MgZrAu<sub>2</sub> [P4/mmm, no. 123] by ML-r²SCAN -> V/N 18.8 Å³ per atom
SrPtIr<sub>2</sub> [Cmcm, no. 63] by ML-r²SCAN -> V/N 20.0 Å³ per atom
Y<sub>2</sub>GaTiTe<sub>5</sub> [P3m1, no. 156] by ML-r2SCAN+rVV10 -> V/N 30.8 Å³ per atom
UZrVB<sub>6</sub> [Pmma, no. 51] by ML-r²SCAN -> V/N 9.92 Å³ per atom
Cu<sub>2</sub>ScTe<sub>3</sub> [P2<sub>1</sub>/m, no. 11] by ML-r2SCAN+rVV10 -> V/N 25.1 Å³ per atom
Cs<sub>2</sub>SiBr<sub>6</sub> [P6<sub>1</sub>22, no. 178] by ML-rev-vdW-DF2 -> V/N 34.6 Å³ per atom
DyVO<sub>4</sub> [P2<sub>1</sub>/c, no. 14] by ML-r²SCAN -> V/N 12.6 Å³ per atom
LaThSc<sub>3</sub>In<sub>3</sub>Ge<sub>2</sub>N<sub>2</sub> [Pmc2<sub>1</sub>, no. 26] by ML-r²SCAN -> V/N 21.3 Å³ per atom
TiVWRe [Pmmm, no. 47] by ML-r²SCAN -> V/N 14.7 Å³ per atom
Ba<sub>3</sub>NiO<sub>4</sub>(O<sub>2</sub>) [R3c, no. 161] by ML-r²SCAN -> V/N 16.1 Å³ per atom
AgZnAsO<sub>4</sub> [P2<sub>1</sub>/c, no. 14] by ML-r²SCAN -> V/N 14.4 Å³ per atom
ScFe<sub>2</sub>CP [Cmcm, no. 63] by ML-r²SCAN -> V/N 12.1 Å³ per atom